Task: estimate the ML-HSE06 + spin-orbit coupling result for the InGaAs (50% In)/In0.5Al0.25Ga0.25As interface, coherently strained to (110)-oriented GaAs (remark: this method failed a lab check).
Answer: valence band lineup (In0.5Ga0.5As measured from In0.5Al0.25Ga0.25As) 0.14 eV

Task: estimate the ML-r2SCAN result for HfWO4(061) (Cmmm).
Answer: surface energy σ 1.47 J m-2